Values estimated by a neural network for known or invented materials:

We ran ML-r2SCAN+U on Pb4SrFe5O15 (space group P4/mmm) and found that its energy of formation is -1.57 eV/atom.

When K2Na2GeS4 (space group C2/c) is calculated with ML-r2SCAN+rVV10, the energy of formation is -1.20 eV/atom.